At the ML-r²SCAN level, amorphous niobium titanium oxide (Nb0.7Ti0.3O2.35) (remark: a learned potential made the glass) shows a static relative permittivity εr of 26.5. At the ML-r²SCAN level, a-As-Te-Se-Ta (34 at.% Te, 20 at.% Se and 9 at.% Ta, balance As) (remark: a learned potential made the glass) shows a static relative permittivity εr of 19.6. According to ML-r²SCAN, amorphous Fe41Lu41Te18 oxide (remark: a learned potential made the glass) has a static relative permittivity εr of 15.4. According to ML-r²SCAN, amorphous indium magnesium tin oxide (In0.49Mg0.28Sn0.23O1.475) (remark: a learned potential made the glass) has a static relative permittivity εr of 14.5. According to ML-r²SCAN, amorphous germanium titanium aluminum lanthanum oxide (Ge0.42Ti0.42Al0.09La0.07O1.92) (remark: a learned potential made the glass) has a static relative permittivity εr of 14.0. At the ML-r²SCAN level, amorphous bismuth tellurium germanium oxide (Bi0.58Te0.37Ge0.05O1.71) (remark: a learned potential made the glass) shows a static relative permittivity εr of 25.5. At the ML-r²SCAN level, amorphous zinc aluminum tin hafnium oxide (Zn0.35Al0.25Sn0.22Hf0.18O1.525) (remark: a learned potential made the glass) shows a static relative permittivity εr of 13.8. At the ML-r²SCAN level, amorphous silicon hafnium yttrium aluminum oxide (Si0.4Hf0.34Y0.2Al0.06O1.87) (remark: a learned potential made the glass) shows a static relative permittivity εr of 11.0. According to ML-r²SCAN, a-Al-Ge-O (cation ratio Al:Ge = 81:19) (remark: a learned potential made the glass) has a static relative permittivity εr of 8.9. At the ML-r²SCAN level, amorphous Hf64Mg29Ni7 oxide (remark: a learned potential made the glass) shows a static relative permittivity εr of 17.2. At the ML-r²SCAN level, a-As-Ge-Sb (31 at.% Ge and 8 at.% Sb, balance As) (remark: a learned potential made the glass) shows a static relative permittivity εr of 20.9. At the ML-r²SCAN level, amorphous Cr30Mo27Zn22Sn21 oxide (remark: a learned potential made the glass) shows a static relative permittivity εr of 12.7.